Calculated results with some random noise added

Compound & Case & Theory & Result \\
\hline
A-type lanthanum oxide & Ge$_{\mathrm{La}}$-Hf$_{\mathrm{La}}$ complex & approximate HSE & binding energy E$_{b}$ for (Ge$_{\mathrm{La}}$-Hf$_{\mathrm{La}}$)$^{2+}$ formed from Ge$_{\mathrm{La}}^{+}$ + Hf$_{\mathrm{La}}^{+}$ (positive = bound) 0.25 eV \\
corundum alumina & O-vacancy-assisted migration of O-site N, charge state +1 & approximate r²SCAN & E$_{mig}$ for 3D diffusion 2.92 eV \\